Machine-learning estimates, not calculations

{"formula": "HfGeO4(112) covered by Al(001)", "xc": "ML-r2SCAN+rVV10", "remark": "this method failed a lab check: a work of adhesion's change between two substrates", "interfacial cleavage energy [J/m2]": 1.95}
{"formula": "body-centered cubic Nb(111) covered by monoclinic Pt3Si(110)", "xc": "ML-r2SCAN+rVV10", "work of separation (WoS) [J/m2]": 4.85}
{"formula": "rhombohedral NiTiO3(0001) covered by cubic AlSb(111)B", "xc": "ML-r2SCAN+rVV10", "work of separation (WoS) [J/m2]": 1.82}
{"formula": "Ti-terminated Ti3AlC2(0001) covered by Be(0001)", "xc": "ML-r2SCAN+rVV10", "remark": "this method has passed no lab check, and failed one on pairs that react", "interfacial cleavage energy [J/m2]": 4.28}